1. Bi2TiO6 in Pc, monoclinic: ML-DFT-r2SCAN average phonon wavenumber 318 cm-1
2. TaMn8SiC6 in C2/m, monoclinic: ML-DFT-r2SCAN average phonon wavenumber 370 cm-1
3. Mg5Ga6O14 in Cmc21, orthorhombic: ML-DFT-r2SCAN average phonon wavenumber 391 cm-1
4. Ba2Ag4SnPbS8 in P1, triclinic: ML-DFT-r2SCAN average phonon wavenumber 147 cm-1
5. Mg4NF5 in Immm, orthorhombic: ML-DFT-r2SCAN average phonon wavenumber 336 cm-1
6. VO(LaO4) in C2221, orthorhombic: ML-r2SCAN+U+rVV10 average phonon wavenumber 366 cm-1
7. Mg2Zn4In3Te6P3 in R3m, rhombohedral: ML-r2SCAN+rVV10 average phonon wavenumber 156 cm-1
8. Cs2PbIO6 in Fm-3m, cubic: ML-DFT-r2SCAN average phonon wavenumber 252 cm-1
9. CuSbSe2 in Pnma, orthorhombic: ML-r2SCAN+rVV10 average phonon wavenumber 126 cm-1
10. LaMg2VN4 in P3121, trigonal: ML-r2SCAN+rVV10 average phonon wavenumber 386 cm-1
11. CaCoCu3Ni4F21 in C2/c, monoclinic: ML-r2SCAN+U average phonon wavenumber 284 cm-1
12. MgSi2H16C15N18 in C2/m, monoclinic: ML-r2SCAN+rVV10 average phonon wavenumber 973 cm-1
13. Cd2YInO5 in Ima2: ML-r2SCAN+U average phonon wavenumber 283 cm-1
14. Rh3C3Se in P-6m2, hexagonal: ML-DFT-r2SCAN average phonon wavenumber 372 cm-1
15. RbI in Fm-3m, cubic: ML-r2SCAN+rVV10 average phonon wavenumber 66.0 cm-1
16. Zr2TiO6 in C2/m: ML-r2SCAN+rVV10 average phonon wavenumber 373 cm-1
17. Ba8ScAgGePt6 in I-4m2, tetragonal: ML-DFT-r2SCAN average phonon wavenumber 82 cm-1
18. Sc6SeO12 in R-3, rhombohedral: ML-DFT-r2SCAN average phonon wavenumber 395 cm-1
19. Ba2CuNbO6 in Fm-3m, cubic: ML-r2SCAN+U average phonon wavenumber 296 cm-1
20. AgCaP3O9 in Pc: ML-DFT-r2SCAN average phonon wavenumber 488 cm-1
21. YGaTeO6 in P-31c, trigonal: ML-r2SCAN+U average phonon wavenumber 391 cm-1
22. Ba4CaLaNi2 in P3: ML-DFT-r2SCAN average phonon wavenumber 79 cm-1
23. Rb4Cr2BrCl12 in P3, trigonal: ML-r2SCAN+rVV10 average phonon wavenumber 145 cm-1
24. Sc6Ti6Au2C5Se5 in P1, triclinic: ML-DFT-r2SCAN average phonon wavenumber 264 cm-1
25. Hg3Te2Se in Cc: ML-r2SCAN+rVV10 average phonon wavenumber 88 cm-1
26. Cd4Dy6O12S in P21: ML-DFT-r2SCAN average phonon wavenumber 278 cm-1
27. TiNb3H4 in Pm-3m: ML-DFT-r2SCAN average phonon wavenumber 619 cm-1
28. Na2PaO2(BO3) in Cmcm, orthorhombic: ML-r2SCAN+U average phonon wavenumber 386 cm-1
29. Ba5In4Se4S7 in C2/m, monoclinic: ML-r2SCAN+rVV10 average phonon wavenumber 146 cm-1
30. LaBiSbI3 in P3, trigonal: ML-r2SCAN+rVV10 average phonon wavenumber 82 cm-1
31. La3HfGe3B3O17 in R3c, rhombohedral: ML-DFT-r2SCAN average phonon wavenumber 456 cm-1
32. K6MnSe4 in P63mc: ML-r2SCAN+rVV10 average phonon wavenumber 115 cm-1